Surrogate-model predictions

Im-3m Cr(110) on Pnma Ir2Si(100) by ML-predicted r2SCAN+rVV10 → work per unit area to separate the interface into two free surfaces 4.71 J/m²
ZnTe(100) covered by SmRh(100) by ML-predicted r2SCAN+rVV10 (remark: this method failed a lab check: work of separation) → work per unit area to separate the interface into two free surfaces 2.04 J/m²
interface between Ce(111) and V-ended SrVO3(001) (cubic perovskite structure) by ML-predicted r2SCAN+rVV10 (remark: this method has passed no lab check, and failed one on pairs that react) → reversible work per unit area to separate the interface into two free surfaces 3.01 J/m²
Ni3N(0001) covered by SrRuO3(010) by ML-predicted r2SCAN+rVV10 → work per unit area to separate the interface into two free surfaces 3.08 J/m²
NaRhO2(10-14) covered by Cu(100) by ML-predicted r2SCAN+rVV10 (remark: this method failed a lab check: work of separation) → work per unit area to separate the interface into two free surfaces 1.7 J/m²
YPO4(100) covered by PtO2(010) by ML-predicted r2SCAN+rVV10 → work per unit area to separate the interface into two free surfaces 0.41 J/m²
interface between Nb(110) and Mo2C(101) (ζ-Fe2N structure) by ML-predicted r2SCAN+rVV10 (remark: this method has passed no lab check, and failed one on pairs that react) → reversible work per unit area to separate the interface into two free surfaces 4.65 J/m²
Na3OCl(110) covered by InS(010) by ML-predicted r2SCAN+rVV10 → work per unit area to separate the interface into two free surfaces 0.5 J/m²
MgAl2C2(10-11) covered by SrSn(001) by ML-predicted r2SCAN+rVV10 (remark: this method failed a lab check: work of separation) → work per unit area to separate the interface into two free surfaces 0.96 J/m²
Ca3VN3(100) covered by SrAs(10-10) by ML-predicted r2SCAN+rVV10 → work per unit area to separate the interface into two free surfaces 0.8 J/m²
interface between Sn(100) and HfSiO4(100) (zircon structure) by ML-predicted r2SCAN+rVV10 (remark: this method failed a lab check: a work of adhesion's change between two substrates) → reversible work per unit area to separate the interface into two free surfaces 0.53 J/m²
P63/mcm Hf5Al3N(10-10) on P-421c Pd4Se(100) by ML-predicted r2SCAN+rVV10 → work per unit area to separate the interface into two free surfaces 4.77 J/m²
Rb2O(100) covered by AlN(10-10) by ML-predicted r2SCAN+rVV10 → work per unit area to separate the interface into two free surfaces 0.42 J/m²
Fd-3m YRh2(111) on Fd-3m SrPd2(111) by ML-predicted r2SCAN+rVV10 → work per unit area to separate the interface into two free surfaces 3.36 J/m²
P63/mmc BN(0001) on Fm-3m CaSe(100) by ML-predicted r2SCAN+rVV10 → work per unit area to separate the interface into two free surfaces 0.3 J/m²
LaSn3(100) covered by Ni3Si(100) by ML-predicted r2SCAN+rVV10 → work per unit area to separate the interface into two free surfaces 3.59 J/m²
Cu(100) covered by Cu3Au(111) by ML-predicted r2SCAN+rVV10 → work per unit area to separate the interface into two free surfaces 3.12 J/m²
Ca(100) covered by Ni3Sn4(20-1) by ML-predicted r2SCAN+rVV10 → work per unit area to separate the interface into two free surfaces 2.15 J/m²
cubic CdSe(110) covered by NiSb2(101) by ML-predicted r2SCAN+rVV10 (remark: this method failed a lab check: work of separation) → work per unit area to separate the interface into two free surfaces 0.67 J/m²
V(110) on HfO2(100) (polar orthorhombic hafnia structure) by ML-predicted r2SCAN+rVV10 (remark: this method failed a lab check: a work of adhesion's change between two substrates) → reversible work per unit area to separate the interface into two free surfaces 2.78 J/m²
Im-3m Fe(100) on Fm-3m Co2MnSi(110) by ML-predicted r2SCAN+rVV10 → work per unit area to separate the interface into two free surfaces 4.38 J/m²
Ni2In3(01-11) covered by Au(111) by ML-predicted r2SCAN+rVV10 → work per unit area to separate the interface into two free surfaces 2.14 J/m²
F-43m CdS(110) on I-42d MgSiAs2(101) by ML-predicted r2SCAN+rVV10 → work per unit area to separate the interface into two free surfaces 0.97 J/m²
Ni2Si(101) covered by ZrSiS(001) by ML-predicted r2SCAN+rVV10 → work per unit area to separate the interface into two free surfaces 1.42 J/m²
PbTi3O7(100) covered by Bi2O2Se(101) by ML-predicted r2SCAN+rVV10 → work per unit area to separate the interface into two free surfaces 0.54 J/m²
interface between Sn(100) and Ta2Si(101) (CuAl2 structure) by ML-predicted r2SCAN+rVV10 (remark: this method has passed no lab check, and failed one on pairs that react) → reversible work per unit area to separate the interface into two free surfaces 2.34 J/m²
SrHg(110) covered by Co2MnGa(110) by ML-predicted r2SCAN+rVV10 → work per unit area to separate the interface into two free surfaces 2.22 J/m²
Pm-3m NiAl(110) on Pbcn Rh2S3(100) by ML-predicted r2SCAN+rVV10 (remark: this method failed a lab check: work of separation) → work per unit area to separate the interface into two free surfaces 2.06 J/m²
KLaTe2(10-14) covered by VNi3(001) by ML-predicted r2SCAN+rVV10 (remark: this method failed a lab check: work of separation) → work per unit area to separate the interface into two free surfaces 1.58 J/m²
Nb2B3(010) covered by TaAs(101) by ML-predicted r2SCAN+rVV10 → work per unit area to separate the interface into two free surfaces 3.64 J/m²
AgAlTe2(110) covered by LaSb(100) by ML-predicted r2SCAN+rVV10 (remark: this method failed a lab check: work of separation) → work per unit area to separate the interface into two free surfaces 0.69 J/m²
PbS(111) covered by Nb2AlC(0001) by ML-predicted r2SCAN+rVV10 (remark: this method failed a lab check: work of separation) → work per unit area to separate the interface into two free surfaces 2.44 J/m²